# Predictions of a model fitted to DFT for materials that may not exist

Formula; Symmetry; Functional; Electron mass (along c) [m_e]
GdZr6WO16; No. 144; ML-r²SCAN; 6.9
TlNpSe2F; P21/m; ML-r2SCAN+rVV10; 13.9
CoGe7O2F12; No. 19; ML-r²SCAN; 5.0
Ga2InMoO6; No. 1; ML-r2SCAN+U; 0.272